Learned estimates of DFT results for real and hypothetical materials:

## SrSnO3/LaGa0.5In0.5O3 on LaScO3(001)
an ML model of a dielectric-dependent hybrid with spin–orbit coupling results
remark: this method failed a lab check
conduction band lineup (second layer measured from the first layer): 1.57 eV

## Ba0.5Sr0.5Ti0.5Ge0.5O3/barium titanate heterojunction, (001) orientation, at the in-plane lattice constant of BaTiO3
an ML model of a dielectric-dependent hybrid with spin–orbit coupling results
remark: this method failed a lab check
conduction band lineup (second layer measured from the first layer): -1.04 eV